Output of a DFT surrogate.

Crystal & Space group & Method & Remark & Result \\
\hline
NbSi$_{2}$ on AlSb(001) & - & ML-r2SCAN & - & specific interface energy γ$_{i}$ 1.61 J/m2 \\
amorphous Cu96S4 oxide & - & ML-r2SCAN with HSE06's shift & a learned potential made the glass; this method failed a lab check & predicted optical gap E$_{opt}$ from Tauc extrapolation 3.21 eV \\
Cd$_{3}$InGa$_{2}$As$_{3}$Se$_{3}$ & Pmm2, No. 25 & ML-r2SCAN & - & predicted band gap 0.43 eV \\
Sc$_{4}$Cd$_{3}$Bi & C2/m, No. 12 & ML-r2SCAN & - & ω$_{p}$ 2.84 eV \\
Sc$_{2}$Au$_{5}$Al & P4/mmm, No. 123 & ML-r2SCAN & - & ω$_{p}$ 5.13 eV \\
Rh(100)–1L PdSe$_{2}$ interface & - & ML-r2SCAN+rVV10 & - & work per unit area to rigidly separate the interface 3.09 J/m2 \\
film of crystalline Ir$_{3}$Ni on amorphous ZrO$_{2}$ & - & ML-r2SCAN & a learned potential made the glass & unrelaxed W$_{ad}$ 1.50 J/m2 \\
SrNiAuSn2 & P4/nmm & ML-r2SCAN & - & ω$_{p}$ 4.88 eV \\
AuPb$_{2}$ on Si(110) & - & ML-r2SCAN & - & specific interface energy γ$_{i}$ 0.78 J/m2 \\
Rb$_{2}$NaSbTe$_{4}$ & Fddd, No. 70 & ML-r2SCAN+rVV10 & - & bulk modulus 13.3 GPa \\
BaYGaTe3 & Cmcm & ML-r2SCAN and r2SCAN+rVV10 & - & static relative permittivity 18.4 \\
ScPd on GaN(10$\bar{1}$0) & - & ML-r2SCAN with HSE06 band edges & this method failed a lab check & n-type SBH 0.66 eV \\